ML-r2SCAN+rVV10 shifted to the HSE06 gap gives C9H9Cl3Al2O3 [P-1] a birefringence at 589 nm of 0.18. ML-r2SCAN shifted to the HSE06 gap gives NaYbO2 [I41/amd] a birefringence at 589 nm of 0.024. ML-r2SCAN shifted to the HSE06 gap predicts that MgZnOS [Pca2_1] has a birefringence at 589 nm of 0.04. ML-r2SCAN shifted to the HSE06 gap gives PrRuH6 [R-3m] a birefringence at 589 nm of 0.18. ML-r2SCAN shifted to the HSE06 gap predicts that K2Pb(SeO3)2 [R-3m] has a birefringence at 589 nm of 0.15. ML-r2SCAN shifted to the HSE06 gap gives SrCa2As2O8 [P4/mmm] a birefringence at 589 nm of 0.019. ML-r2SCAN shifted to the HSE06 gap gives TlKTeF6 [P312] a birefringence at 589 nm of 0.023. ML-r2SCAN shifted to the HSE06 gap gives LiAl2PS2 [I-4m2] a birefringence at 589 nm of 0.019. ML-r2SCAN+rVV10 shifted to the HSE06 gap predicts that CsLiPbCl6 [P312] has a birefringence at 589 nm of 0.022. ML-r2SCAN shifted to the HSE06 gap predicts that Cs3(B12H12)Cl [R-3m] has a birefringence at 589 nm of 0.004. ML-r2SCAN+U predicts that TaNbAs2P2O9 [Pna2_1] has a birefringence at 589 nm of 0.21. ML-r2SCAN shifted to the HSE06 gap predicts that Mg3Bi2O6 [P-1] has a birefringence at 589 nm of 0.11.